Approximate values from a learned model for known or invented materials (not first-principles results)

1. CdHgS₂ (P3m1, #156): ML-r2SCAN m*_h,∥c 2.3 m₀
2. C₂₈H₁₈Cl₆Ca₁₀Zn₂ (P2₁2₁2₁, #19): ML-r²SCAN+rVV10 shifted to the HSE06 gap estimated onset–gap separation (E_onset − E_gap) 0.12 eV
3. Sc(0001) deposited on ZrO₂(100) (polar orthorhombic hafnia structure): ML-r²SCAN+rVV10 (remark: this method failed a lab check) work of adhesion (capped at twice the metal surface energy) 2.9 J m-2
4. PuPaMn₂O₈ (Cmmm, #65): ML-r²SCAN shifted to the HSE06 gap ideal solar cell efficiency for a 0.5 μm thick absorber with direct absorption only 21 %
5. GePdCu₄ (P6̄m2, #187): ML-r2SCAN ρλ product along the least favorable axis 12 ×10⁻¹⁶ Ω m²
6. Ta5Pd4Sb4 (I4/m): ML-r2SCAN R at λ = 450 nm 47 %
7. YCo3Ga (I4mm): ML-r2SCAN (remark: probably metallic, and in good metals electrons carry most of the heat) minimum phonon thermal conductivity 0.9 W m-1 K-1
8. Ba₂ZnBi₂(010) (Ibam) grown on GaSb(100) (F4̄3m): ML-r²SCAN+rVV10 potential step due to the interface dipole -1.6 eV
9. Au₂Pd₁₂Co₉Al (I4/mmm, #139): ML-r2SCAN logarithmic derivative of the magnetic moment with respect to volume 0.3
10. Ir₃RuNb₂Si₄ (P4̄m2, #115): ML-r2SCAN C11 345 GPa
11. Zn₂Pt₈Zr (C2/m, #12): ML-r2SCAN root-mean-square Fermi velocity 2.8 ×10⁵ m/s
12. NbAuCrS₄ (P4/nmm, #129): ML-r²SCAN+rVV10 spontaneous magnetization 0.01 T